Output of a DFT surrogate

crystal, space group, system, theory, remark, result
BaS, "Fm-3m, no. 225", S vacancy (V_{S}), ML-HSE, further charges may be stable, donor level (+/0) above E_v 2.97 eV
FeSi(AsO4)2, "P2_1/m, no. 11", at 300 K, ML-r2SCAN+U, -, lattice thermal conductivity without isotope scattering 5.9 W/(m K)
MgZnSb4, "F222, no. 22", Si atom occupying a Sb lattice site (Si_{Sb}), ML-HSE, further charges may be stable, acceptor level (0/−) above E_v 0.08 eV
PbTiO3/Ba0.5Ca0.5TiO3 on SrTiO3(001), -, -, an ML model of a dielectric-dependent hybrid + spin-orbit coupling, this method failed a lab check, valence band offset of PbTiO3 with respect to Ba0.5Ca0.5TiO3 1.01 eV
Ti3Ga on 6H-SiC (000-1), -, -, ML-r2SCAN with HSE06 band edges, this method failed a lab check, Schottky barrier height for electrons 0.44 eV
"Te-Al-Si-Se glass (23 at.% Al, 18 at.% Si and 18 at.% Se, balance Te)", -, -, ML-r2SCAN+rVV10, a learned potential made the glass, material density 4.13 g/cm^3
silicon tantalum oxide glass (Ta/(Si+Ta) = 0.48), -, -, ML-r2SCAN+rVV10, a learned potential made the glass, ΔE_f -2.98 eV per atom
CaMg2Ag, "Cmcm, no. 63", -, ML-r²SCAN, -, incompressibility 39.6 GPa
amorphous Sb42Ge11O47, -, -, ML-r2SCAN with HSE06's shift, a learned potential made the glass; this method failed a lab check, predicted Tauc gap energy E_T 1.72 eV
KFe11O17, P63/mmc, -, ML-r2SCAN+U, -, incompressibility 161 GPa
Mn3CrCu12, "P-31m, no. 162", -, ML-r²SCAN, -, E_form 0.01 eV per atom
"tetragonal CdZnTe2 (100) [zincblende (110)]/cubic gallium arsenide (100) interface, lattice match 4", -, -, ML-r2SCAN+rVV10 with HSE06 band edges, -, valence band offset of CdZnTe2 with respect to GaAs -0.14 eV
cubic cobalt monosilicide (100) on top of tetragonal Bi2OS2 (001), -, -, ML-r2SCAN+rVV10, this method failed a lab check, work of separation 1.27 J m⁻²
CrRh2Te4(131) surface, "C2/m, no. 12", -, ML-r²SCAN, -, E_vac − E_F 4.74 eV
B3SbS6, P21/m, (10-1) surface, ML-r2SCAN+rVV10, -, E_vac − E_VBM 5.72 eV
Na2ScSbTe4(31-1) surface, "P2/m, no. 10", -, an ML model of the study of adsorption in HSE06+D4 (starting from r2SCAN's structures), -, E_ads(C) from HSE06+D4 4.76 eV
"yttrium scandate/sodium niobate, pseudomorphic on PrScO3(001)", -, -, an ML model of a dielectric-dependent hybrid + spin-orbit coupling, this method failed a lab check, conduction band offset of NaNbO3 with respect to YScO3 -3.15 eV
Al0.9375Ga0.0625Sb/Zn0.6875Mg0.3125Te on InAs0.875Sb0.125(001), -, -, ML-HSE06 + spin-orbit coupling, this method failed a lab check, valence band offset of Al0.9375Ga0.0625Sb with respect to Zn0.6875Mg0.3125Te 0.63 eV
CaMgP(121) surface, "Pmc2_1, no. 26", -, ML-r2SCAN+rVV10, -, E_surf 0.85 J m⁻²
Er2ZrSe2S3, "Pnma, no. 62", -, ML-HSE, 4f levels left out, predicted VBM–CBM gap 1.74 eV
Hf3ZnCo4Au, "Immm, no. 71", -, ML-r²SCAN, -, resistivity ρ at 300 K 38.5 uOhm cm
Y6PtSe4(130) surface, "Cmcm, no. 63", -, ML-r²SCAN, -, E_surf 0.73 J m⁻²
monoclinic hexaindium heptasulfide (001) on top of orthorhombic Sr3Sn2O7 (100), -, -, ML-r2SCAN+rVV10, this method failed a lab check, work of separation 0.68 J m⁻²
La4Ge2Sn3, "P-1, no. 2", -, ML-r²SCAN, -, shear modulus μ 30.6 GPa
amorphous W48B34Ta18, -, -, ML-r²SCAN, a learned potential made the glass, ΔE_f -0.03 eV per atom
BaSrMg2Ge2, "P4mm, no. 99", -, ML-r²SCAN, without LO-TO splitting, highest optical phonon frequency at Γ 253 1/cm
SrV2(P2O7)2, "P-1, no. 2", -, "ML-HSE06, on the structure from r2SCAN+U", -, ion-clamped dielectric constant 2.88
CsPO3NH3, "P2_1/c, no. 14", -, ML-r²SCAN, without LO-TO splitting, highest optical phonon frequency at Γ 3287 1/cm
"InxAl1−xAs (x = 0.25)/InxAl1−xP (x = 0.375), pseudomorphic on GaAs(001)", -, -, ML-HSE06 + spin-orbit coupling, this method failed a lab check, valence band offset of In0.25Al0.75As with respect to In0.375Al0.625P 0.51 eV
VFeSb4, "C2/m, no. 12", -, ML-r²SCAN, -, average linear thermal expansion coefficient at 300 K 12.8 ppm/°C
HfZnAu3Se2O6F5(010) surface, "Cmce, no. 64", -, ML-r²SCAN, -, E_surf 0.34 J m⁻²
amorphous alumina with a Ta3Sr metal gate, -, -, ML-r²SCAN, a learned potential made the glass, rigid work of separation 2.12 J m⁻²